Estimates from a network trained on simulations for possibly hypothetical materials.

When the Sr3W/a-HfO2 interface, interfacial oxygen 4.5 nm⁻² is calculated with ML-r²SCAN (remark: a learned potential made the glass; this method failed a lab check), the effective work function is 3.3 eV. When crystalline Ta3HfN4 on amorphous HfO2 is calculated with ML-r²SCAN (remark: a learned potential made the glass; this method failed a lab check), the effective work function is 4.5 eV. We ran ML-r²SCAN on the InV/a-ZrO2 interface, interfacial oxygen 4.5 nm⁻² (remark: a learned potential made the glass; this method failed a lab check) and found that its effective work function is 4.2 eV. When the crystalline Hf3W/a-ZrO2 interface, interfacial oxygen 7 nm⁻² is calculated with ML-r²SCAN (remark: a learned potential made the glass; this method failed a lab check), the effective work function is 3.5 eV.